Estimated by a model fitted to DFT

ML-estimated HSE06 run on HfO2 (Pca21), N on O's site next to interstitial Fe finished: complex binding energy for E_F = E_v + E_g/2 (isolated defects minus complex) = 0.82 eV